Estimated by a model fitted to DFT

Formula  Theory  Remark  Work of separation [J/m²]
P63/mmc Nb2GaC(0001) on R-3m Ge4As2Te7(0001)  ML-r²SCAN+rVV10  this method failed a lab check: work of separation  2.3